Properties predicted by machine learning for known or invented materials (not first-principles results):

formula & symmetry & system & method & estimated surface electronic gap [eV] \\
\hline
GaBa$_3$Se$_4$Br & #62 & (010) slab & ML-r2SCAN+rVV10 & 2.84 \\
lithium iridium fluoride (Li$_2$IrF$_6$) & #164 & (10$\bar{1}$0) slab & ML-r2SCAN & 0.39 \\
tantalum zinc copper oxide (Ta$_2$Zn$_7$Cu$_2$O$_{14}$) & #2 & (1$\bar{2}$1) slab & ML-r2SCAN & 0.72 \\
calcium magnesium bromide (CaMg$_3$Br$_8$) & #166 & (20$\bar{2}$5) slab & ML-r2SCAN+rVV10 & 4.72 \\
magnesium titanium tin nitride (Mg$_3$TiSn$_2$N$_6$) & #26 & (021) slab & ML-r2SCAN & 1.27 \\
Ga2CoSi2PbN3O6(110) & Iba2, orthorhombic & - & ML-r2SCAN & 0.69 \\
strontium calcium oxide (SrCaO$_2$) & #166 & (01$\bar{1}$2) slab & ML-r2SCAN & 3.09 \\
Mg2(AlO3)F & Pnma & (111) surface & ML-r2SCAN & 3.85 \\
BaRh$_2$P$_4$O$_{14}$ & #2 & (001) slab & ML-r2SCAN & 0.92 \\
ZrTe$_2$O$_6$ & #14 & (010) slab & ML-r2SCAN & 3.74 \\
barium tantalum oxide (Ba$_2$Ta$_2$O$_7$) & #36 & (100) slab & ML-r2SCAN & 2.65 \\
N$_6$H$_{12}$Cl$_2$SnTe$_2$ & #36 & (100) slab & ML-r2SCAN+rVV10 & 1.76 \\
strontium gallium telluride (SrGa$_2$Te$_4$) & #66 & (011) slab & ML-r2SCAN+rVV10 & 0.71 \\
barium zirconium bromide (Ba$_5$Zr$_3$Br$_{22}$) & #18 & (001) slab & ML-r2SCAN & 2.51 \\
potassium sulfide (K$_2$S$_5$) & #19 & (001) slab & ML-r2SCAN+rVV10 & 1.93 \\
CaNi3Se4 & Pmma & (011) surface & ML-r2SCAN+rVV10 & 0.01 \\